| formula | symmetry | case | method | remark | result |
|---|---|---|---|---|---|
| film of Zr3In on aluminum arsenide (001) | - | - | ML-DFT (r2SCAN) | - | interfacial energy per unit area (γ_int) 0.04 J/m² |
| HgxZn1−xS (x = 0.375)/In0.125Al0.5625Ga0.3125As0.625P0.375 heterojunction, (001) orientation, at the in-plane lattice constant of Ge | - | - | ML-HSE06 with spin–orbit coupling | this method failed a lab check | band offset CBM(In0.125Al0.5625Ga0.3125As0.625P0.375) − CBM(Hg0.375Zn0.625S) 0.81 eV |
| Ca3Cu10Si2PdPt2 | P-3m1 | - | ML-DFT (r2SCAN) | - | shear modulus 41.0 GPa |
| Ba7LaCe2Al2Zn7 | P4/mmm | - | ML-DFT (r2SCAN) | - | predicted E_gap 0.00 eV |
| NaLi2SF | I4/mcm | - | ML-r2SCAN+rVV10 | - | mh 1.24 m0 |
| strontium cadmium arsenide SrCd2As2 | P-3m1 | - | ML-r2SCAN and r2SCAN+rVV10 | - | static εr 19.0 |
| Mg5In3 | Cmmm | (041) surface | an ML model of the study of adsorption in HSE06 (starting from r2SCAN+rVV10's structures) | - | H adsorption energy (HSE06) -0.13 eV |
| NaIn2PS2 | I-4m2 | P on the S site | ML-DD-RSH-CAM | further charges may be stable | acceptor ionization energy (-1/0) 1.34 eV |
| Zn on AlP(110) | - | - | ML-DFT (r2SCAN) | - | interfacial energy per unit area (γ_int) 0.84 J/m² |
| amorphous Si63Al15Na12Ti10 oxide | - | - | ML-r2SCAN+rVV10 | a learned potential made the glass | mass density (ρ) 2.43 g cm⁻³ |
| C16H11MnN4O3 | P-1 | - | ML-r2SCAN+rVV10 | - | E_form -0.13 eV atom⁻¹ |
| SrAl2Sb2O7 | R32 | S dopant on a Sb site | ML-DD-RSH-CAM | further charges may be stable | donor level (0/+1) above Ev 4.13 eV |
| CuGa3As2Te2 | P-4m2 | Mg dopant on a Ga site, at the chemical potential limit most favorable to the defect | ML-r2SCAN+rVV10 with HSE06 band edges | further charges may be stable | formation energy with the Fermi level at midgap 0.36 eV |
| 1L-GaSe contacted by iridium (111) | - | - | ML-r2SCAN+rVV10 | - | unrelaxed interfacial cleavage energy 0.88 J/m² |
| Al0.125Ga0.875As/GaAs0.625Sb0.375 on GaAs(001) | - | - | ML-HSE06 with spin–orbit coupling | this method failed a lab check | band offset VBM(Al0.125Ga0.875As) − VBM(GaAs0.625Sb0.375) -0.63 eV |
| Pd-Pt-Au compound Pd12PtAu3 | P4/mmm | - | ML-DFT (r2SCAN) | - | E_form -0.04 eV atom⁻¹ |